crystal & space group & system & method & remark & result \\
\hline
Ca2SiO4 & P21/c & F on O's site & ML-HSE & further charges may be stable & transition level above valence band (+1/0) 5.6 eV \\
RbSiTe$_{2}$ (101) surface & Fmm2, orthorhombic & - & ML-r2SCAN+D4 & - & ionization energy 4.5 eV \\